A fitted model's guesses for real and hypothetical materials (not calculations).

At the ML-r2SCAN level, Cs2MgTa2ZnO8 in I-4 shows a heat capacity per unit mass at constant volume and 298 K of 0.326 J/(g K).
At the ML-r2SCAN level, Y3Ta2C5 in R-3m shows a heat capacity per unit mass at constant volume and 298 K of 0.278 J/(g K).
At the ML-r2SCAN level, Zn<sub>2</sub>BaTeO<sub>6</sub> in R3 shows a heat capacity per unit mass at constant volume and 298 K of 0.398 J/(g K).
At the ML-r2SCAN level, vanadium nitride (V<sub>8</sub>N) in I4/mmm shows a heat capacity per unit mass at constant volume and 298 K of 0.464 J/(g K).
According to ML-r2SCAN, CuBa<sub>2</sub>Si<sub>2</sub>O<sub>7</sub> in P-42<sub>1</sub>m has a heat capacity per unit mass at constant volume and 298 K of 0.434 J/(g K).
According to ML-r2SCAN+rVV10, MnPS<sub>3</sub> in R-3 has a heat capacity per unit mass at constant volume and 298 K of 0.582 J/(g K).
At the ML-r2SCAN level, intermetallic K<sub>2</sub>BaY<sub>8</sub>Bi<sub>4</sub> in C2/m shows a heat capacity per unit mass at constant volume and 298 K of 0.208 J/(g K).
At the ML-r2SCAN level, Li5Er4Si4O16F in I-4 shows a heat capacity per unit mass at constant volume and 298 K of 0.479 J/(g K).
At the ML-r2SCAN level, NbMnB2 in Pnma shows a heat capacity per unit mass at constant volume and 298 K of 0.423 J/(g K).
At the ML-r2SCAN level, Zr2Ti7Cu6Pt9 in C2/m shows a heat capacity per unit mass at constant volume and 298 K of 0.211 J/(g K).
According to ML-r2SCAN, Mo<sub>3</sub>Sb<sub>2</sub>O<sub>12</sub> in Pbcn has a heat capacity per unit mass at constant volume and 298 K of 0.440 J/(g K).
At the ML-r2SCAN level, Ca10(VO4)6Se in P-3 shows a heat capacity per unit mass at constant volume and 298 K of 0.668 J/(g K).